Compound	Symmetry	Case	Functional	Remark	Result
Ga2Ge2O8Sr	No. 14	Mg_{Ga}, under the most favorable growth conditions for the defect	ML-r²SCAN with HSE06 band edges	further charges may be stable	formation energy with Fermi level in mid gap 1.32 eV
GaTe	No. 194	Si_{Te}, under the most favorable growth conditions for the defect	ML-r²SCAN+rVV10 with HSE06 band edges	further charges may be stable	formation energy with Fermi level in mid gap 1.48 eV
MgCN2	R-3m	Si on C's site	an ML model of the study of a defect (r²SCAN+rVV10, against HSE06's band edges, with one trapped carrier's self-interaction removed)	further charges may be stable	defect's formation energy in mid-gap, under the growth that favours it 4.61 eV
HgMg3Se4	No. 215	H_{i}, under the most favorable growth conditions for the defect	ML-r²SCAN+rVV10 with HSE06 band edges	further charges may be stable	formation energy with Fermi level in mid gap 1.25 eV
CrO7RbV2	No. 14	Ta_{Rb}, under the most favorable growth conditions for the defect	ML-r²SCAN with HSE06 band edges	further charges may be stable	formation energy with Fermi level in mid gap 2.83 eV
LaAlO3	Cmcm	Si on Al's site, in the growth that favours it most	ML-r²SCAN with HSE06 band edges	further charges may be stable	formation energy with Fermi level in mid gap -1.27 eV
Zn2SnO4	P4122	Zn vacancy, in the growth that favours it most	ML-r²SCAN with HSE06 band edges	further charges may be stable	formation energy with Fermi level in mid gap 3.37 eV
GeSb4S7	P2_1/m	Tb substituting for Ge, in the growth that favours it most	ML-r²SCAN+rVV10 with HSE06 band edges	further charges may be stable	formation energy with Fermi level in mid gap 0.58 eV
Cu2O6RhTa	No. 87	Rh_{Cu}, under the most favorable growth conditions for the defect	ML-r²SCAN with HSE06 band edges	further charges may be stable	formation energy with Fermi level in mid gap 0.88 eV
InO6Sr2Ta	No. 12	Bi_{Sr}, under the most favorable growth conditions for the defect	ML-r²SCAN with HSE06 band edges	further charges may be stable	formation energy with Fermi level in mid gap 0.29 eV
RuS2	No. 194	Ru_{i}, under the most favorable growth conditions for the defect	ML-r²SCAN+rVV10 with HSE06 band edges	further charges may be stable	formation energy with Fermi level in mid gap 2.93 eV
GeO4Sr2	No. 70	Cr_{Ge}, under the most favorable growth conditions for the defect	ML-r²SCAN with HSE06 band edges	further charges may be stable	formation energy with Fermi level in mid gap -0.01 eV
AlCu2GaSe4	No. 121	Mg_{i}, under the most favorable growth conditions for the defect	ML-r²SCAN with HSE06 band edges	further charges may be stable	formation energy with Fermi level in mid gap 2.59 eV
AlN	No. 186	Al_{N}, under the most favorable growth conditions for the defect	ML-r²SCAN with HSE06 band edges	further charges may be stable	formation energy with Fermi level in mid gap 7.08 eV
CaV2O6	C2/m	Ca vacancy, in the growth that favours it most	ML-r²SCAN with HSE06 band edges	further charges may be stable	formation energy with Fermi level in mid gap 2.42 eV
Cr3InMg2S8	No. 166	Li_{i}, under the most favorable growth conditions for the defect	ML-r²SCAN+rVV10 with HSE06 band edges	further charges may be stable	formation energy with Fermi level in mid gap 0.35 eV
AsGaO3	No. 2	Cl_{O}, under the most favorable growth conditions for the defect	ML-r²SCAN with HSE06 band edges	further charges may be stable	formation energy with Fermi level in mid gap 1.51 eV
GePdS3	No. 12	P_{S}	an ML model of the study of a defect (r²SCAN+rVV10, against HSE06's band edges)	further charges may be stable	defect's formation energy in mid-gap, under the growth that favours it 1.60 eV
H5Na3Pd	No. 47	N_{H}, under the most favorable growth conditions for the defect	ML-r²SCAN with HSE06 band edges	further charges may be stable	formation energy with Fermi level in mid gap 2.18 eV
NaNdSe2	R-3m	H on Se's site	an ML model of the study of a defect (r²SCAN+rVV10, against HSE06's band edges, with one trapped carrier's self-interaction removed)	further charges may be stable	defect's formation energy in mid-gap, under the growth that favours it 1.21 eV
CrO3	No. 40	P_{Cr}	an ML model of the study of a defect (r²SCAN+rVV10, against HSE06's band edges)	further charges may be stable	defect's formation energy in mid-gap, under the growth that favours it 1.67 eV
Mg2P4SiSn	No. 82	Sb_{Sn}, under the most favorable growth conditions for the defect	ML-r²SCAN with HSE06 band edges	further charges may be stable	formation energy with Fermi level in mid gap 0.98 eV
ZnCN2	I-42d	interstitial Li	an ML model of the study of a defect (r²SCAN, against HSE06's band edges, with one trapped carrier's self-interaction removed)	further charges may be stable	defect's formation energy in mid-gap, under the growth that favours it 0.59 eV
GaAl3Sb4	P-43m	Be on Al's site	an ML model of the study of a defect (r²SCAN+rVV10, against HSE06's band edges)	further charges may be stable	defect's formation energy in mid-gap, under the growth that favours it 0.17 eV